Neither calculated nor measured, every value below is a machine-learned model's estimate of what the named method would find. Some random noise has been added.

Surrogate r2SCAN+rVV10 work of separation for the Co(0001)/Ta2O5(100) (B-type pentoxide structure) interface after the addition of 3.7e14 Cl atoms per square centimetre (remark: this method failed a lab check: a work of adhesion's change between two substrates): about 0.29 J/m².
Within surrogate r2SCAN, the work of adhesion (energy per area to part the interface into relaxed surfaces, leaving the impurity where the energy is lower) for Os(0001) in contact with Fe2P-type Pd2Si(11-21) across an interface containing H at an areal density of 7.5 nm^-2 (remark: not checked against measurements) comes to 2.28 J/m2.
For a single H interstitial and Pd at an interstitial site side by side in InP, surrogate HSE06 gives the defect binding energy (pair and separate parts all uncharged, positive means bound) as about 1.37 eV.
The surrogate HSE06 data give the defect-pair binding energy for Nb occupying one Ti site and one Ba atom in place of a host Ti atom in adjacent positions in the rutile TiO2 lattice (remark: all defects neutral) as 3.2 eV.
Going by surrogate HSE06, the neutral binding energy (referenced to the two isolated neutral defects, positive if pairing is favoured) for the O interstitial paired with Zr at a site normally held by Zn at nearest-neighbour distance in zinc-blende ZnTe should be 4.5 eV.
Within surrogate HSE06, the binding energy (energy released when two neutral defects form a neutral pair) for an extra Zr atom between lattice sites and As at a site normally held by Al side by side in α-Al2O3 comes to 4.1 eV.
For an interface holding a sheet density of 3.1e14 O atoms per cm² between Ta(110) and AlN(11-20) (wurtzite structure) (remark: not checked against measurements), surrogate r2SCAN gives the work of separation (relaxed separated slabs minus the joined interface, per unit area, with the impurity on its preferred side) as about 1.9 J/m2.
